Learned estimates of DFT results for real and hypothetical materials (not simulated directly):

With ML-r2SCAN+rVV10 shifted to the HSE06 gap, we obtain for Cs6Ba2ThNb3Te13 [P21] a long-wavelength birefringence of 0.179.
With ML-r2SCAN meta-GGA, we obtain for ReGaAl2 [I4/mmm] a DOS at EF of 0.200 per eV per atom.
With ML-r2SCAN meta-GGA, we obtain for HfRe8Ni2IrOs [P-6] a V/N of 14.6 Å^3/atom.
Calculations on a neutral nitrogen vacancy (V(N)) in ordered Ta1.5Nb4.5Ga2As3N9 [C2/c] with ML-r2SCAN meta-GGA yield a ΔM_tot per vacancy of 0.001 μ_B.